## In₀.₅Al₀.₅As₀.₅Sb₀.₅/In₀.₃₁₂₅Ga₀.₆₈₇₅As₀.₇₅Sb₀.₂₅ interface grown on GaSb(001)
ML-HSE06+SOC results
remark: this method failed a lab check
VBM of In₀.₅Al₀.₅As₀.₅Sb₀.₅ relative to In₀.₃₁₂₅Ga₀.₆₈₇₅As₀.₇₅Sb₀.₂₅: -0.26 eV

## In₀.₈₁₂₅Al₀.₁₈₇₅As₀.₈₇₅P₀.₁₂₅/CdSe₀.₉₃₇₅S₀.₀₆₂₅ interface grown on Ge(110)
ML-HSE06+SOC results
remark: this method failed a lab check
VBM of In₀.₈₁₂₅Al₀.₁₈₇₅As₀.₈₇₅P₀.₁₂₅ relative to CdS₀.₀₆₂₅Se₀.₉₃₇₅: 0.74 eV

## AlSb/In₀.₃₇₅Al₀.₆₂₅As₀.₆₈₇₅Sb₀.₃₁₂₅ interface grown on In₀.₂₅Al₀.₇₅As(110)
ML-HSE06+SOC results
remark: this method failed a lab check
VBM of AlSb relative to In₀.₃₇₅Al₀.₆₂₅As₀.₆₈₇₅Sb₀.₃₁₂₅: 0.36 eV

## Mg₀.₆₈₇₅Zn₀.₃₁₂₅S/Cd₀.₃₁₂₅Zn₀.₆₈₇₅S interface grown on GaAs(110)
ML-HSE06+SOC results
remark: this method failed a lab check
VBM of Zn₀.₃₁₂₅Mg₀.₆₈₇₅S relative to Zn₀.₆₈₇₅Cd₀.₃₁₂₅S: -0.65 eV

## GaSb₀.₆₈₇₅As₀.₃₁₂₅/Al₀.₆₈₇₅Ga₀.₃₁₂₅P₀.₁₈₇₅Sb₀.₈₁₂₅ interface grown on GaSb(001)
ML-HSE06+SOC results
remark: this method failed a lab check
VBM of GaAs₀.₃₁₂₅Sb₀.₆₈₇₅ relative to Al₀.₆₈₇₅Ga₀.₃₁₂₅P₀.₁₈₇₅Sb₀.₈₁₂₅: 0.32 eV

## ZnSe₀.₆₈₇₅S₀.₃₁₂₅/In₀.₆₂₅Ga₀.₃₇₅As₀.₈₁₂₅P₀.₁₈₇₅ interface grown on GaAs(001)
ML-HSE06+SOC results
remark: this method failed a lab check
VBM of ZnS₀.₃₁₂₅Se₀.₆₈₇₅ relative to In₀.₆₂₅Ga₀.₃₇₅As₀.₈₁₂₅P₀.₁₈₇₅: -1.11 eV

## In₀.₁₂₅Al₀.₆₈₇₅Ga₀.₁₈₇₅N/Ga₀.₈₁₂₅Al₀.₁₈₇₅N interface grown on Al₀.₀₆₂₅Ga₀.₉₃₇₅N(0001)
ML-HSE06+SOC results
remark: this method failed a lab check
VBM of In₀.₁₂₅Al₀.₆₈₇₅Ga₀.₁₈₇₅N relative to Al₀.₁₈₇₅Ga₀.₈₁₂₅N: -0.20 eV

## In₀.₁₂₅Ga₀.₈₇₅As₀.₁₂₅Sb₀.₈₇₅/In₀.₁₂₅Al₀.₈₇₅As₀.₁₈₇₅Sb₀.₈₁₂₅ interface grown on GaSb(001)
ML-HSE06+SOC results
remark: this method failed a lab check
VBM of In₀.₁₂₅Ga₀.₈₇₅As₀.₁₂₅Sb₀.₈₇₅ relative to In₀.₁₂₅Al₀.₈₇₅As₀.₁₈₇₅Sb₀.₈₁₂₅: 0.44 eV

## In0.375Al0.625As0.25Sb0.75/In0.3125Ga0.6875Sb on InP(001)
ML-HSE06+SOC results
remark: this method failed a lab check
VBM of In₀.₃₇₅Al₀.₆₂₅As₀.₂₅Sb₀.₇₅ relative to In₀.₃₁₂₅Ga₀.₆₈₇₅Sb: -0.46 eV

## GaSb/Al₀.₄₃₇₅In₀.₅₆₂₅As interface grown on In₀.₂₅Ga₀.₇₅Sb(001)
ML-HSE06+SOC results
remark: this method failed a lab check
VBM of GaSb relative to In₀.₅₆₂₅Al₀.₄₃₇₅As: 0.60 eV

## GaSb₀.₆₈₇₅As₀.₃₁₂₅/GaSb interface grown on InAs(001)
ML-HSE06+SOC results
remark: this method failed a lab check
VBM of GaAs₀.₃₁₂₅Sb₀.₆₈₇₅ relative to GaSb: -0.06 eV

## In₀.₃₇₅Ga₀.₆₂₅As₀.₈₁₂₅Sb₀.₁₈₇₅/In₀.₈₁₂₅Ga₀.₁₈₇₅As₀.₅P₀.₅ interface grown on InP(001)
ML-HSE06+SOC results
remark: this method failed a lab check
VBM of In₀.₃₇₅Ga₀.₆₂₅As₀.₈₁₂₅Sb₀.₁₈₇₅ relative to In₀.₈₁₂₅Ga₀.₁₈₇₅As₀.₅P₀.₅: 0.40 eV

## Sn₀.₀₉₃₇₅Ge₀.₉₀₆₂₅/Ge₀.₅₃₁₂₅Si₀.₄₆₈₇₅ interface grown on GaAs(110)
ML-HSE06+SOC results
remark: this method failed a lab check
VBM of Ge₀.₉₀₆₂₅Sn₀.₀₉₃₇₅ relative to Si₀.₄₆₈₇₅Ge₀.₅₃₁₂₅: 0.52 eV

## Cd₀.₈₇₅Zn₀.₁₂₅S/Al₀.₅In₀.₅As interface grown on InP(110)
ML-HSE06+SOC results
remark: this method failed a lab check
VBM of Zn₀.₁₂₅Cd₀.₈₇₅S relative to In₀.₅Al₀.₅As: -1.18 eV

## GaP₀.₃₇₅As₀.₆₂₅/AlAs interface grown on GaAs(110)
ML-HSE06+SOC results
remark: this method failed a lab check
VBM of GaAs₀.₆₂₅P₀.₃₇₅ relative to AlAs: 0.46 eV

## Cd₀.₁₈₇₅Zn₀.₈₁₂₅Se/In₀.₅Ga₀.₅As₀.₀₆₂₅P₀.₉₃₇₅ interface grown on Ge(110)
ML-HSE06+SOC results
remark: this method failed a lab check
VBM of Zn₀.₈₁₂₅Cd₀.₁₈₇₅Se relative to In₀.₅Ga₀.₅As₀.₀₆₂₅P₀.₉₃₇₅: -0.40 eV

## In₀.₉₃₇₅Al₀.₀₆₂₅As₀.₅P₀.₅/InP₀.₆₈₇₅As₀.₃₁₂₅ interface grown on InP(001)
ML-HSE06+SOC results
remark: this method failed a lab check
VBM of In₀.₉₃₇₅Al₀.₀₆₂₅As₀.₅P₀.₅ relative to InAs₀.₃₁₂₅P₀.₆₈₇₅: 0.06 eV

## GaSb₀.₁₂₅As₀.₈₇₅/Ge₀.₉₀₆₂₅Si₀.₀₉₃₇₅ interface grown on Ge(001)
ML-HSE06+SOC results
remark: this method failed a lab check
VBM of GaAs₀.₈₇₅Sb₀.₁₂₅ relative to Si₀.₀₉₃₇₅Ge₀.₉₀₆₂₅: -0.30 eV

## GaAs/GaP₀.₅As₀.₅ interface grown on GaAs₀.₂₅P₀.₇₅(110)
ML-HSE06+SOC results
remark: this method failed a lab check
VBM of GaAs relative to GaAs₀.₅P₀.₅: 0.37 eV

## GaN/GaP interface grown on GaN(0001)
ML-HSE06+SOC results
remark: this method failed a lab check
VBM of GaN relative to GaP: -0.63 eV

## AlP₀.₈₁₂₅As₀.₁₈₇₅/GaSb₀.₂₅P₀.₇₅ interface grown on GaAs(001)
ML-HSE06+SOC results
remark: this method failed a lab check
VBM of AlAs₀.₁₈₇₅P₀.₈₁₂₅ relative to GaP₀.₇₅Sb₀.₂₅: -0.92 eV

## Al₀.₈₇₅In₀.₁₂₅As/AlAs interface grown on InP(001)
ML-HSE06+SOC results
remark: this method failed a lab check
VBM of In₀.₁₂₅Al₀.₈₇₅As relative to AlAs: 0.04 eV

## Mg₀.₁₂₅Cd₀.₈₇₅Te/Hg₀.₃₇₅Cd₀.₆₂₅S₀.₂₅Te₀.₇₅ interface grown on CdTe(001)
ML-HSE06+SOC results
remark: this method failed a lab check
VBM of Cd₀.₈₇₅Mg₀.₁₂₅Te relative to Hg₀.₃₇₅Cd₀.₆₂₅S₀.₂₅Te₀.₇₅: -0.19 eV

## In0.0625Al0.5Ga0.4375N/Al0.9375Ga0.0625N on GaN(0001)
ML-HSE06+SOC results
remark: this method failed a lab check
VBM of In₀.₀₆₂₅Al₀.₅Ga₀.₄₃₇₅N relative to Al₀.₉₃₇₅Ga₀.₀₆₂₅N: 0.21 eV